Estimated by a model fitted to DFT

ML-predicted r2SCAN run on Y2O3, interstitial Ge with charge +2, bixbyite finished: diffusion barrier = 1.45 eV